Approximate values from a learned model for known or invented materials (not simulated directly):

ML-r2SCAN+rVV10 with HSE06 band edges gives a CuZn (110) coating on MgF$_2$ (101) a Schottky barrier height for electrons of 3.3 eV. ML-r2SCAN+rVV10 predicts that an Ir (111) coating on corundum-type Ga$_2$O$_3$ (01$\bar{1}$2) (remark: this method failed a lab check) has an ideal work of separation of 1.8 J m-2.